Surrogate-model predictions

surrogate HSE06 run on beta-Ga2O3, Ti substituting for Ga next to Te substituting for O finished: association energy for Te_O(+4) + Ti_Ga(+1) → Te_O–Ti_Ga(+5) = -0.94 eV
surrogate HSE06 run on germanium, B at a site normally held by Ge directly beside Na at an interstitial site finished: energy gain upon B_Ge(-1) + Na_i(+1) → B_Ge–Na_i(0) = 0.26 eV
estimated HSE06 run on cubic Sc2O3 (Ia-3), Sn on Sc's site next to interstitial F finished: binding energy of the -2 complex = 0.01 eV
ML-HSE06 run on silicon, Te_Si-Fe_i complex finished: binding energy (positive if they attract) (Te_Si(+1) + Fe_i(0) → Te_Si–Fe_i(+1)) = 0.31 eV
estimated HSE06 run on fluorite CaF2, C substituting for Ca next to In occupying one Ca site (remark: shallow levels aren't counted) finished: ε(+4/+3) referenced to the valence band edge = 0.17 eV
ML-estimated HSE06 run on 3C-SiC, nearest-neighbour pair of P at a site normally held by C and a vacancy on the C sublattice finished: E_B (neutral) = 0.91 eV
estimated HSE06 run on wurtzite ZnO, C on O's site next to S on O's site finished: binding energy (attraction positive) for C_O(+4) + S_O(0) → C_O–S_O(+4) = 0.79 eV
ML-r2SCAN run on GeO2 (P3121), C on the O site paired with a O vacancy, q = 0, α-quartz finished: hopping barrier for long-range diffusion = 3.02 eV
ML-HSE06 run on wurtzite GaN, nearest-neighbor pair of substitutional zinc on the gallium sublattice and substitutional selenium on the nitrogen sublattice finished: binding energy (positive if they attract) (Se_N(+1) + Zn_Ga(-1) → Se_N–Zn_Ga(0)) = 0.83 eV
ML-predicted HSE06 run on hafnon, HfSiO4, Sc on the Hf sublattice and N occupying one O site side by side finished: binding energy (Fermi level at the valence band's top) = 1.67 eV
surrogate HSE06 run on monoclinic HfO2, nearest-neighbor pair of a missing Hf atom and substitutional As on the Hf sublattice finished: defect-pair binding energy for As_Hf(-3) + v_Hf(-4) → As_Hf–v_Hf(-7) = -1.52 eV
surrogate HSE06 run on wurtzite AlN, Nb_Al-N_i pair finished: charge-neutral pair binding energy = 3.07 eV